bilayer of TaFeSe₃ | ML-r2SCAN+rVV10 (remark: this method failed a lab check) | interfacial work of separation: 0.314 J/m²
bilayer ThTe2Se2 | ML-r2SCAN+rVV10 (remark: this method failed a lab check) | interfacial work of separation: 0.293 J/m²
bilayer Nb2GeTe4 | ML-r2SCAN+rVV10 (remark: this method failed a lab check) | interfacial work of separation: 0.328 J/m²
bilayer of CoTe₂ | ML-r2SCAN+rVV10 (remark: this method failed a lab check) | interfacial work of separation: 0.786 J/m²
bilayer black Ti | ML-r2SCAN+rVV10 (remark: this method failed a lab check) | interfacial work of separation: 0.370 J/m²
bilayer HfNbS4 | ML-r2SCAN+rVV10 (remark: this method failed a lab check) | interfacial work of separation: 0.325 J/m²
bilayer of Nb₂PdSe₆ | ML-r2SCAN+rVV10 (remark: this method failed a lab check) | interfacial work of separation: 0.355 J/m²
bilayer of Si₂As₂Te₅ | ML-r2SCAN+rVV10 (remark: this method failed a lab check) | interfacial work of separation: 0.333 J/m²
bilayer IrO2 | ML-r2SCAN+rVV10 (remark: this method failed a lab check) | interfacial work of separation: 0.449 J/m²
bilayer of ZrSe | ML-r2SCAN+rVV10 (remark: this method failed a lab check) | interfacial work of separation: 0.483 J/m²
bilayer of CrAgP₂Se₆ | ML-r2SCAN+rVV10 (remark: this method failed a lab check) | interfacial work of separation: 0.262 J/m²
bilayer CdSb4N2H4Cl2 | ML-r2SCAN+rVV10 (remark: this method failed a lab check) | interfacial work of separation: 0.391 J/m²
bilayer of Nb₂NiS₆ | ML-r2SCAN+rVV10 (remark: this method failed a lab check) | interfacial work of separation: 0.340 J/m²
bilayer of CdI₂O₆ | ML-r2SCAN+rVV10 (remark: this method failed a lab check) | interfacial work of separation: 0.789 J/m²
bilayer of CuSeNi | ML-r2SCAN+rVV10 (remark: this method failed a lab check) | interfacial work of separation: 0.436 J/m²
bilayer of GeP₂S₆ | ML-r2SCAN+rVV10 (remark: this method failed a lab check) | interfacial work of separation: 0.259 J/m²